Machine-learning estimates for real and hypothetical materials (not simulated directly):

Calculations on Sr3GeO5 (space group P4/ncc) (at 300 kelvin) with ML-DFT-r2SCAN yield a frequency at 90% cumulative lattice thermal conductivity of 217 1/cm.
With ML-DFT-r2SCAN, we obtain for Ca3MgSi4O12 (space group Ia-3) (at 300 kelvin) a frequency at 90% cumulative lattice thermal conductivity of 270 1/cm.
With ML-r²SCAN+rVV10, we obtain for Rb2NiCl4 (space group P63/mcm) (at 300 K) a frequency at 90% cumulative lattice thermal conductivity of 137 1/cm.
With ML-DFT-r2SCAN, we obtain for ZnBeSe2 (space group Pna21) (at 300 kelvin) a frequency at 90% cumulative lattice thermal conductivity of 106 1/cm.
With ML-r²SCAN+U, we obtain for CsZr2Mn5SnO14 (space group Cm) (at 300 kelvin) a frequency at 90% cumulative lattice thermal conductivity of 211 1/cm.
With ML-DFT-r2SCAN, we obtain for PaO(PO4) (space group Pnma) (at 300 K) a frequency at 90% cumulative lattice thermal conductivity of 245 1/cm.
With ML-DFT-r2SCAN, we obtain for HgInAlS4 (space group I-4) (at 300 kelvin) a frequency at 90% cumulative lattice thermal conductivity of 77 1/cm.
Calculations on BaMg2Sb2 (space group P-3m1) (at 300 kelvin) with ML-r²SCAN+rVV10 yield a frequency at 90% cumulative lattice thermal conductivity of 90 1/cm.
Calculations on Ba3YTaFe2Se2O7 (space group P21) (at 300 K) with ML-DFT-r2SCAN yield a frequency at 90% cumulative lattice thermal conductivity of 225 1/cm.
Calculations on Ba4SeS3 (space group Cmmm) (at 300 kelvin) with ML-r²SCAN+rVV10 yield a frequency at 90% cumulative lattice thermal conductivity of 83 1/cm.
With ML-r²SCAN+U, we obtain for InGaCr2O6 (space group R3) (at 300 kelvin) a frequency at 90% cumulative lattice thermal conductivity of 173 1/cm.
Calculations on CsRb2TaPo4 (space group I-42m) (at 300 K) with ML-r²SCAN+rVV10 yield a frequency at 90% cumulative lattice thermal conductivity of 53.1 1/cm.
Calculations on Bi2InCrO6 (space group R3) (at 300 kelvin) with ML-r²SCAN+U yield a frequency at 90% cumulative lattice thermal conductivity of 126 1/cm.
Calculations on HoNbO3 (space group Ima2) (at 300 kelvin) with ML-DFT-r2SCAN yield a frequency at 90% cumulative lattice thermal conductivity of 194 1/cm.
With ML-DFT-r2SCAN, we obtain for Sr4Ge3O10 (space group Ima2) (at 300 kelvin) a frequency at 90% cumulative lattice thermal conductivity of 253 1/cm.
With ML-DFT-r2SCAN, we obtain for YGeTe3 (space group P-31c) (at 300 kelvin) a frequency at 90% cumulative lattice thermal conductivity of 58.6 1/cm.
With ML-DFT-r2SCAN, we obtain for Be3P2S8 (space group P-4n2) (at 300 kelvin) a frequency at 90% cumulative lattice thermal conductivity of 205 1/cm.
With ML-r²SCAN+rVV10, we obtain for Ba2Sn3Te4S13 (space group R3) (at 300 kelvin) a frequency at 90% cumulative lattice thermal conductivity of 76 1/cm.
Calculations on TlHg3F7 (space group C2/m) (at 300 kelvin) with ML-DFT-r2SCAN yield a frequency at 90% cumulative lattice thermal conductivity of 177 1/cm.
With ML-r²SCAN+rVV10, we obtain for K2NaYP2 (space group Ibam) (at 300 K) a frequency at 90% cumulative lattice thermal conductivity of 163 1/cm.
Calculations on B11O15N (space group P1) (at 300 kelvin) with ML-DFT-r2SCAN yield a frequency at 90% cumulative lattice thermal conductivity of 353 1/cm.
With ML-DFT-r2SCAN, we obtain for CaZnSnO4 (space group Imma) (at 300 kelvin) a frequency at 90% cumulative lattice thermal conductivity of 191 1/cm.
With ML-r²SCAN+rVV10, we obtain for ZrNCl (space group R-3m) (at 300 K) a frequency at 90% cumulative lattice thermal conductivity of 194 1/cm.
Calculations on Sr3TiGeO7 (space group I4mm) (at 300 kelvin) with ML-r²SCAN+rVV10 yield a frequency at 90% cumulative lattice thermal conductivity of 331 1/cm.